CaPtGa4 (Cmcm) by ML-DFT (PBEsol) -> bulk modulus 83 GPa
LiCa2Mg3 (R-3m), (01-15) facet by ML-r2SCAN meta-GGA -> work function 3.16 eV
Zr3Si21WO51 (C2), (11-2) surface by ML-DFT (PBEsol) -> surface energy 1.22 J/m²
Sr2Y(CO3)2F3 (Pbcn) by ML-r2SCAN meta-GGA -> electronic permittivity 2.65
NaB13C2 (C2) by ML-r2SCAN meta-GGA -> electronic permittivity 6.70
junction between PbSn0.75Ti0.25O3 and CaHfO3, pseudomorphic on K0.5Ag0.5NbO3(001) by an ML model of a dielectric-dependent hybrid + spin-orbit coupling (remark: this method failed a lab check) -> hole barrier from the first layer into the second 0.93 eV
LaYTiO5 (P21/m), (001) facet by ML-r2SCAN meta-GGA -> ionization energy 5.80 eV
junction between SrHf0.5Sn0.5O3 and La0.5Bi0.5ScO3, pseudomorphic on SrTiO3(001) by an ML model of a dielectric-dependent hybrid + spin-orbit coupling (remark: this method failed a lab check) -> electron barrier from the first layer into the second -1.68 eV